HNa$_{5}$O$_{12}$W$_{3}$ (No. 2) / ML-r²SCAN / modulus of rigidity 17.3 GPa